crystal & symmetry & system & method & remark & result \\
\hline
hexagonal Rh & P63/mmc & manganese dissolved at low concentration & ML-DFT-r2SCAN & - & enthalpy of dissolution of the solute from its elemental form -0.85 eV \\
K0.5Na0.5SbO3/SrZrO3 on Ca0.5Pb0.5Zr0.5Ge0.5O3(001) & - & - & an ML model of a dielectric-dependent hybrid with spin–orbit coupling & this method failed a lab check & CBO (SrZrO3 − K0.5Na0.5SbO3) 3.83 eV \\
hexagonal Hf2Se (hafnium selenide) & P63/mmc & - & ML-DFT-PBEsol & - & bulk modulus K 127 GPa \\
amorphous Al–Ge–Te (21 at.% Al, 47 at.% Ge and 32 at.% Te) & - & - & ML-r2SCAN+rVV10 & a learned potential made the glass & E-modulus 53 GPa \\